Throughout this document, values are a machine-learned model's estimates of what the named functional would produce, not calculations or measurements. Some random noise has been added.

The segregation energy per atom (most stable interface position minus a position inside the semiconductor) for an interstitial H atom placed at the Cu-on-SiGe(110) interface (remark: an idealized interface), according to ML-r2SCAN, is about -1.7 eV.
With exchange and correlation described by ML-r2SCAN, the minimum segregation energy (interface minus semiconductor interior, at the most favourable site) for one As atom in place of a host Ge atom at the interface that Ge(111) forms with Gd3Si5 (remark: an idealized interface) is -1.1 eV.
If you need the binding energy for La substituting for Te immediately neighbouring one F atom adsorbed on the sheet in monolayer MoTe2 (remark: all defects neutral), ML-HSE06 gives 3.36 eV.
The entry for As on a host lattice site at the interface of Si(001) with an overlayer of BaSi (remark: an idealized interface) records the ML-r2SCAN minimum segregation energy (interface minus semiconductor interior, at the most favourable site) as -1.86 eV.
Turning to the defect in germanium made by adding the Ni_i defect to the vacancy-centred Al4V cluster (remark: all defects neutral), the ML-HSE06 binding energy of the added interstitial amounts to about 1.67 eV.
Based on ML-r2SCAN, the interface segregation energy (referenced to the dopant inside the semiconductor, negative if the best interface site attracts it) for the LaSn3/Si(110) heterointerface hosting S on a host lattice site (remark: an idealized interface) is estimated at about -2.7 eV.
We consider Co substituting for Si next to S at a site normally held by Ge in SiGe, ordered as zinc blende (the real alloy is random) (remark: all defects neutral), for which the ML-HSE06 binding energy is 2.59 eV.
With the ML-r2SCAN functional, the segregation energy (energy change on moving the dopant from inside the semiconductor to its most stable interface site) for one Nb atom in an interstitial position in the interfacial region of Ni2Ge/Si(110) (remark: an idealized interface) works out to -2.3 eV.
We report the ML-HSE06 neutral complex binding energy for β-Si3N4 with the Se-on-N substitution sitting right next to one Br atom in place of a host N atom as 0.3 eV.
At the ML-r2SCAN level, the solute segregation energy (energy with the dopant at its preferred interface site less that with it in the semiconductor) for P on the Si sublattice at the interface that Si(111) forms with Ta2AlC (MAX phase) (remark: an idealized interface) is -1.00 eV.
For P occupying one Mo site with a vacant Mo site as its nearest neighbour in monolayer MoSe2, the ML-HSE06 neutral-state binding energy is about 1.61 eV.
The defect-pair binding energy (all species neutral, positive for attraction) for Co at a site normally held by Ge and the O_i defect on neighbouring sites in SiGe, ordered as zinc blende (the real alloy is random), according to ML-HSE06, is 0.4 eV.
ML-HSE06 predicts the pair binding strength (energy by which the neutral pair lies below its separate neutral constituents) for H at a site normally held by Ge next to a substitutional Au atom in Ge (Fd-3m) to be 1.08 eV.
Applied to the TiAl(101)/TaN-ended ε-Fe2N-type Ta2N(11-21) interface with S at an areal density of 5.9 nm^-2 (remark: this method has passed no lab check, and failed one on pairs that react), ML-r2SCAN+rVV10 gives the relaxed work of adhesion as 1.4 J/m2.
The ML-HSE06 pair stabilization energy (energy saved by combining two neutral defects into a neutral complex) for W at an interstitial site in the first coordination shell of an interstitial vanadium atom in SiGe, ordered as zinc blende (the real alloy is random) is about 0.6 eV.
ML-r2SCAN segregation energy per atom (most stable interface position minus a position inside the semiconductor) for an interstitial Pd atom at an interface site in the Ni3Sb (relaxed from COD 1537947)/Si(111) stack (remark: an idealized interface): -1.33 eV.
Q: What is the ML-r2SCAN segregation energy per atom (most stable interface position minus a position inside the semiconductor) for one Cu atom in an interstitial position at the NbB (relaxed from COD 1511254)/Si(001) interface (remark: an idealized interface)? A: -1.4 eV.
Based on ML-r2SCAN, the best-site segregation energy (interface minus semiconductor interior) for V3Ge on Si(111) with Sb occupying one Si site at the interface (remark: an idealized interface) is estimated at about -0.4 eV.
